Machine-learning estimates, not calculations

compound	theory	remark	work of separation [J/m²]
As2Se3(010) on a CuInTe2(110) substrate	ML-estimated r2SCAN+rVV10	-	0.33
TiC(100) on a ZnF2(100) substrate	ML-estimated r2SCAN+rVV10	this method failed a lab check: work of separation	1.37
CoPt(101) on a TaSe3(10-1) substrate	ML-estimated r2SCAN+rVV10	-	0.88
I4/mmm In(110) on I4/mcm Fe2B(101)	ML-estimated r2SCAN+rVV10	-	2.32
Nb3Te(110) on a ZrS3(001) substrate	ML-estimated r2SCAN+rVV10	this method failed a lab check: work of separation	3.57
AgInO2(01-12) on a CaCrO4(110) substrate	ML-estimated r2SCAN+rVV10	-	0.68
Fm-3m Li2Te(110) on P-3m1 HfSe2(0001)	ML-estimated r2SCAN+rVV10	-	0.26
Lu(10-11) on a CaAgP(10-10) substrate	ML-estimated r2SCAN+rVV10	this method failed a lab check: work of separation	2.74
Er2O2Se(01-11) on an AgLaOS(001) substrate	ML-estimated r2SCAN+rVV10	-	0.81
CoSi2(111) on a TiSb2(112) substrate	ML-estimated r2SCAN+rVV10	-	1.84
Pm-3m CuAu3(100) on Fm-3m NiSi2(111)	ML-estimated r2SCAN+rVV10	-	2.64
WSi2(001) on a PbSe(100) substrate	ML-estimated r2SCAN+rVV10	this method failed a lab check: work of separation	1.6
Cmcm YGe(001) on P-3m1 SrMg2Sb2(0001)	ML-estimated r2SCAN+rVV10	this method failed a lab check: work of separation	1.14
Rh(111) on a TlInS2(0001) substrate	ML-estimated r2SCAN+rVV10	this method failed a lab check: work of separation	0.92
Sr(111) on MgCO3(10−14) (calcite structure)	ML-estimated r2SCAN+rVV10	this method failed a lab check: a work of adhesion's change between two substrates	0.57
MoN(10-10) on a Ru(10-10) substrate	ML-estimated r2SCAN+rVV10	-	4.54